Machine-learning estimates for materials that may not exist:

Compound & Symmetry & System & Functional & E$_{vac}$ − E$_{VBM}$ [eV] \\
\hline
BaYAgSe3 & Cmcm & (150) surface & ML-r²SCAN+rVV10 & 4.68 \\